These calculated values have been blurred a little, so none is exact.

The approximate HSE06 + spin-orbit coupling value of the hole barrier from the first layer into the second for the AlP<sub>0.625</sub>As<sub>0.375</sub>/Al<sub>0.9375</sub>In<sub>0.0625</sub>P heterojunction on a (001) GaP substrate is 0.19 eV.
For the In<sub>0.4375</sub>Al<sub>0.0625</sub>Ga<sub>0.5</sub>P/In<sub>0.3125</sub>Al<sub>0.6875</sub>As<sub>0.1875</sub>P<sub>0.8125</sub> heterojunction on a (110) GaAs substrate, the hole barrier from the first layer into the second at the approximate HSE06 + spin-orbit coupling level of theory is 0.3 eV.
For In0.3125Ga0.6875N/In0.125Ga0.875N on ZnO(0001) (remark: this method failed a lab check: barrier for holes), the hole barrier from the first layer into the second expected from approximate HSE06 + spin-orbit coupling is 0.10 eV.
We report the approximate HSE06 + spin-orbit coupling hole barrier from the first layer into the second for the In<sub>0.75</sub>Al<sub>0.125</sub>Ga<sub>0.125</sub>P/GaAs heterojunction on a (001) GaAs substrate as about -0.38 eV.
Turning to the ZnSe/Zn<sub>0.3125</sub>Cd<sub>0.25</sub>Mg<sub>0.4375</sub>S heterojunction on a (110) GaAs substrate, the approximate HSE06 + spin-orbit coupling hole barrier from the first layer into the second amounts to about 1.01 eV.
Note that the approximate HSE06 + spin-orbit coupling hole barrier from the first layer into the second for In0.0625Al0.8125Ga0.125N/Al0.9375Ga0.0625N on AlN(0001) (remark: this method failed a lab check: barrier for holes) is about 0.40 eV.
What does approximate HSE06 + spin-orbit coupling give for the hole barrier from the first layer into the second of the GaSb<sub>0.875</sub>As<sub>0.125</sub>/Ga<sub>0.375</sub>Al<sub>0.625</sub>Sb heterojunction on a (001) GaSb substrate? 0.42 eV.
At the approximate HSE06 + spin-orbit coupling level, the hole barrier from the first layer into the second for In0.25Al0.4375Ga0.3125N/In0.125Al0.3125Ga0.5625N on GaN(10−10) (remark: this method failed a lab check: barrier for holes) is 0.4 eV.
For the hole barrier from the first layer into the second for Al0.5625Ga0.4375N/Al0.4375Ga0.5625N on GaN(0001) (remark: this method failed a lab check: barrier for holes), the approximate HSE06 + spin-orbit coupling value is about 0.01 eV.
We report the approximate dielectric-dependent hybrid + spin-orbit coupling hole barrier from the first layer into the second for the KTaO<sub>3</sub>/NaNb<sub>0.5</sub>Ta<sub>0.5</sub>O<sub>3</sub> heterojunction on a (001) KTa<sub>0.25</sub>Nb<sub>0.75</sub>O<sub>3</sub> substrate as 0.1 eV.
For reference, the approximate HSE06 + spin-orbit coupling hole barrier from the first layer into the second for the In<sub>0.4375</sub>Al<sub>0.1875</sub>Ga<sub>0.375</sub>As/In<sub>0.5</sub>Al<sub>0.5</sub>As<sub>0.9375</sub>Sb<sub>0.0625</sub> heterojunction on a (001) InP substrate is -0.03 eV.
Our approximate HSE06 + spin-orbit coupling estimate of the hole barrier from the first layer into the second for the InAs/In<sub>0.875</sub>Ga<sub>0.125</sub>As<sub>0.3125</sub>P<sub>0.6875</sub> heterojunction on a (001) InP substrate is about 0.45 eV.
